Approximate values from a learned model for possibly hypothetical materials (not calculations):

kesterite Cu2ZnSnS4(100) with a triclinic HfZrO4(001) [baddeleyite (001)] overlayer / ML-r2SCAN+rVV10 (remark: this method failed a lab check) / separation work 0.80 J/m2
Im-3m Nb(110) on Pbam Bi2Al4O9(100), fit 2 / ML-r2SCAN+rVV10 (remark: this method failed a lab check) / separation work 2.62 J/m2
cubic LaN(100) with a rock-salt NiO(100) overlayer, fit 2 / ML-r2SCAN+rVV10 (remark: this method failed a lab check) / separation work 1.29 J/m2
rhombohedral RbHoSe2(10-14) with a fcc Pb(110) overlayer / ML-r2SCAN+rVV10 (remark: this method failed a lab check) / separation work 0.43 J/m2
tetragonal TeO2(110) with a monoclinic Te2O5(100) overlayer, fit 2 / ML-r2SCAN+rVV10 (remark: this method failed a lab check) / separation work 0.90 J/m2
trigonal BaMg2Bi2(0001) with a rhombohedral MnTiO3(01-12) overlayer / ML-r2SCAN+rVV10 (remark: this method failed a lab check) / separation work 1.06 J/m2
cubic BaZrO3(100) with a bcc V(110) overlayer / ML-r2SCAN+rVV10 (remark: this method failed a lab check) / separation work 2.13 J/m2
cubic CoSi2(111) with an orthorhombic PbO(100) overlayer / ML-r2SCAN+rVV10 (remark: this method failed a lab check) / separation work 0.46 J/m2
I4/mcm Mo2B(001) on P6/mmm ThIr5(10-10) / ML-r2SCAN+rVV10 (remark: this method failed a lab check) / separation work 5.57 J/m2
tetragonal AgGaS2(101) with an anti-PbCl2-type Cs2S(001) overlayer / ML-r2SCAN+rVV10 (remark: this method failed a lab check) / separation work 0.76 J/m2
Fm-3m Li2Te(110) on P-3m1 La2O2S(0001), fit 2 / ML-r2SCAN+rVV10 (remark: this method failed a lab check) / separation work 0.61 J/m2
Fm-3m KF(100) on R-3c CaCO3(10-14) / ML-r2SCAN+rVV10 (remark: this method failed a lab check) / separation work 0.48 J/m2
trigonal Ge2Sb2Te5(0001) with a delafossite PtCoO2(01-12) overlayer / ML-r2SCAN+rVV10 (remark: this method failed a lab check) / separation work 0.72 J/m2
Pnnm Ti2Se(100) on P4/ncc Sr3SiO5(100) / ML-r2SCAN+rVV10 (remark: this method failed a lab check) / separation work 1.26 J/m2
rhombohedral YOF(0001) with a cubic SrSe(100) overlayer / ML-r2SCAN+rVV10 (remark: this method failed a lab check) / separation work 0.42 J/m2
orthorhombic SrZnO2(101) with a cubic CeO2(110) overlayer / ML-r2SCAN+rVV10 (remark: this method failed a lab check) / separation work 1.37 J/m2
cubic FeNi3(100) with an orthorhombic Zn2SnO4(100) [spinel (110)] overlayer / ML-r2SCAN+rVV10 (remark: this method failed a lab check) / separation work 2.54 J/m2
P63/mmc MoSe2(0001) on R-3 ZnTiO3(0001) / ML-r2SCAN+rVV10 (remark: this method failed a lab check) / separation work 0.50 J/m2
HfO2(010) [Pbca] with an orthorhombic Y3Ge5(011) overlayer / ML-r2SCAN+rVV10 (remark: this method failed a lab check) / separation work 1.52 J/m2
Fm-3m Au(111) on P212121 BaGeO3(001) / ML-r2SCAN+rVV10 (remark: this method failed a lab check) / separation work 0.65 J/m2
cubic AlAs(100) with an α-Pt2Si(112) overlayer / ML-r2SCAN+rVV10 (remark: this method failed a lab check) / separation work 2.15 J/m2
Fm-3m BaF2(110) on P-3m1 SrZn2P2(10-11) / ML-r2SCAN+rVV10 (remark: this method failed a lab check) / separation work 0.60 J/m2
F-43m ZnTe(110) on Pna21 BiInO3(100) / ML-r2SCAN+rVV10 (remark: this method failed a lab check) / separation work 0.79 J/m2
tetragonal CuGaSe2(110) with a fcc Rh(110) overlayer / ML-r2SCAN+rVV10 (remark: this method failed a lab check) / separation work 2.68 J/m2